Output of a DFT surrogate for possibly hypothetical materials (not simulated directly):

ML-r2SCAN with HSE06 band edges run on CoSn2 on AlP(001) (remark: this method failed a lab check) finished: Ec − EF at the interface = 0.8 eV
ML-r2SCAN run on Ta2VS6 (Cm) finished: formation energy = -1.2 eV/atom
ML-r2SCAN run on La3Al3Cr10FeS23 (P21) finished: predicted bandgap energy = 0.4 eV
ML-r2SCAN with HSE06's shift run on amorphous Al0.87Mg0.13O1.435 (remark: a learned potential made the glass; this method failed a lab check) finished: predicted Tauc optical gap = 5.3 eV
ML-r2SCAN+rVV10 with HSE06 band edges run on R-3m RbHoO2(10-14) on Im-3 IrP3(110), fit 2 (remark: 4f levels left out) finished: valence band offset of RbHoO2 with respect to IrP3 = -3.0 eV
ML-r2SCAN run on amorphous Si0.63Na0.29Ca0.08O1.485 (remark: a learned potential made the glass) finished: static dielectric constant = 5.8
ML-HSE06 with spin–orbit coupling run on junction between Ge and GaAs1−xPx (x = 0.25), strained to GaAs (110) (remark: this method failed a lab check) finished: valence band offset of Ge with respect to GaAs0.75P0.25 = 0.7 eV
ML-r2SCAN+U run on CuMn(LuO3)2 (R-3) finished: effective mass of holes = 1.2 m_0